ML-RPBE predicts that Er2Mn2O7 pyrochlore (211) has an adsorption energy of O by RPBE of 0.73 eV.
an ML model of the study of adsorption in HSE06 (starting from r2SCAN+rVV10's structures) predicts that Ge3As2Se3 (01-2) [P1] has an adsorption energy of S by HSE06 of 0.04 eV.
ML-RPBE predicts that Sc3AsTe2 (100) [C2/m] has an adsorption energy of CH3 by RPBE of 0.77 eV.
ML-RPBE gives the (001) surface of WOsSi3 [I4/mmm] an adsorption energy of N by RPBE of -0.47 eV.
ML-RPBE predicts that PdAuMn2 (110) [Fm-3m] has an adsorption energy of H by RPBE of -0.14 eV.
ML-r2SCAN meta-GGA gives the (001) surface of Mn2Mo [Fmmm] an adsorption energy of F by r2SCAN of -1.58 eV.
an ML model of the study of adsorption in HSE06+D4 (starting from r2SCAN's structures) predicts that ScTi3N (110) [Pmn2_1] has an adsorption energy of OH by HSE06+D4 of -2.99 eV.
an ML model of the study of adsorption in HSE06 (starting from r2SCAN's structures) predicts that La3SnN2 (010) [Cmcm] has an adsorption energy of H by HSE06 of -0.63 eV.
an ML model of the study of adsorption in HSE06+D4 (starting from r2SCAN's structures) predicts that Ni3Tm4O9 (10-11) [R32] has an adsorption energy of Cl by HSE06+D4 of -1.15 eV.
ML-RPBE gives the (100) surface of NiRhTe4 [P21/c] an adsorption energy of H by RPBE of 0.05 eV.
ML-r2SCAN meta-GGA predicts that Pd5Sn2Hf (103) [Pmm2] has an adsorption energy of NH3 by r2SCAN of -1.22 eV.
ML-BEEF-vdW, on RPBE's structures predicts that SrAl3Cu9Au7 (112) [I4mm] has an adsorption energy of CO by BEEF-vdW of -0.77 eV.
ML-RPBE predicts that the (001) surface of ErMoSb2 [P4/nmm] has an adsorption energy of H by RPBE of -0.04 eV.
ML-RPBE gives the (001) surface of Sr3Hf2O7 [I4/mmm] an adsorption energy of O by RPBE of 2.32 eV.
ML-r2SCAN meta-GGA predicts that MgMo2O4 (100) [I-4m2] has an adsorption energy of H by r2SCAN of -0.42 eV.
ML-BEEF-vdW, on RPBE's structures gives the (01-12) surface of Ti3F2 [R-3c] an adsorption energy of O by BEEF-vdW of -2.72 eV.
an ML model of the study of adsorption in HSE06 (starting from r2SCAN's structures) predicts that BaSrHf2In2Se6O3 (111) [Fm-3m] has an adsorption energy of CO by HSE06 of -0.56 eV.
ML-r2SCAN meta-GGA predicts that the (10-11) surface of Os3Bi8 [R-3] has an adsorption energy of F by r2SCAN of -0.55 eV.
ML-RPBE gives Mg5Cd5Bi2Sb2 (010) [Pmn2_1] an adsorption energy of OH by RPBE of -0.98 eV.
ML-r2SCAN meta-GGA gives HgZr5O8 (100) [F-43m] an adsorption energy of CH3 by r2SCAN of 0.07 eV.
ML-r2SCAN meta-GGA gives the (311) surface of CrZn6 [Fm-3m] an adsorption energy of S by r2SCAN of -2.03 eV.
ML-r2SCAN meta-GGA predicts that GaNi3 (221) [Pm-3m] has an adsorption energy of H2O by r2SCAN of -0.55 eV.
ML-RPBE predicts that barium aluminum niobate (110) [Fm-3m] has an adsorption energy of H by RPBE of 0.34 eV.
an ML model of the study of adsorption in HSE06 (starting from r2SCAN's structures) gives CaCu8Zn4 (105) [I4/mmm] an adsorption energy of OH by HSE06 of -1.01 eV.
ML-RPBE predicts that Sc2NiS (100) [Pbam] has an adsorption energy of O by RPBE of -2.50 eV.
ML-RPBE gives CaIn2GaSn (001) [Cmcm] an adsorption energy of CH3 by RPBE of 0.99 eV.
an ML model of the study of adsorption in HSE06 (starting from r2SCAN's structures) gives MnCuP2 (21-31) [P-6] an adsorption energy of H2O by HSE06 of -0.38 eV.
an ML model of the study of adsorption in HSE06 (starting from r2SCAN's structures) predicts that Y6Si9Ge3N22 (100) [P-1] has an adsorption energy of H by HSE06 of -0.89 eV.
an ML model of the study of adsorption in HSE06+D4 (starting from r2SCAN's structures) gives Nb4VN6 (0001) [P-6c2] an adsorption energy of H by HSE06+D4 of -1.01 eV.
ML-BEEF-vdW, on RPBE's structures predicts that the (110) surface of Ni2TiSnN4 [Pmn21] has an adsorption energy of O by BEEF-vdW of 1.37 eV.
ML-RPBE gives zinc acetylide (105) [I4_1/amd] an adsorption energy of N by RPBE of 1.25 eV.
an ML model of the study of adsorption in HSE06+D4 (starting from r2SCAN's structures) predicts that the (001) surface of LaNiGaN [P4/nmm] has an adsorption energy of OH by HSE06+D4 of -1.26 eV.